Properties predicted by machine learning (not calculations).

1. Y12Si5S28 [P1]: ML-r2SCAN+rVV10 predicted band gap 2.13 eV